Rough figures, taken from calculations and perturbed at random.

This section concerns P21/c La2Si2O7(011) on Fm-3m MgS(100), whose E_c(La2Si2O7) - E_c(MgS) in approximate r²SCAN+rVV10 with HSE06 band edges is about 1.72 eV.
At the approximate HSE06 hybrid DFT level, the interface segregation energy with respect to a bulk-like site in AlAs for Mg substituting for Al or Ga at the AlAs/GaAs(001) interface (1.56×10¹⁴ per cm²) is about -0.1 eV.
This section concerns a vacancy of Ge next to interstitial H in zinc-blende SiGe (F-43m, an ordered alloy) (remark: v_Ge–H_i(0) can rearrange into a lower defect; v_Ge(0) can rearrange into a lower defect), whose complex binding energy for neutral defects (energy released on pairing) in approximate HSE06 hybrid DFT is 2.6 eV.
The energy barrier for three-dimensional migration for P_i migration in MgO (+3 charge state), according to approximate HSE06 hybrid DFT, is 2.00 eV.
For As on Ge's site next to Bi on Ge's site in diamond-cubic Ge (Fd-3m), we find the approximate HSE06 hybrid DFT complex binding energy for neutral defects (energy released on pairing) to be 0.80 eV.
As for 1L-GaSe/1L-W0.75Mo0.25S2 (remark: this method failed a lab check: barrier for holes), the E_v(Mo0.25W0.75S2) - E_v(GaSe) with approximate r²SCAN+rVV10 with HSE06 band edges comes out at 0.60 eV.
The approximate r2SCAN meta-GGA result for the unrelaxed work of separation of Hf3Ag on amorphous Al2O3 (remark: a learned potential made the glass) is 2.91 J/m².
Property: strongest segregation energy; system: La-doped Mo at 900 K; approximate r2SCAN meta-GGA value: -2.60 eV.
The approximate HSE06 hybrid DFT complex binding energy for neutral defects (energy released on pairing) for a Si–N defect pair (Si_Ga–N_i) in GaN is about 2.05 eV.
Here the energy barrier for three-dimensional migration for Si_i migration in tetragonal SrTiO3 (No. 140, +4 charge state) is given by approximate HSE06 hybrid DFT as about 1.54 eV.
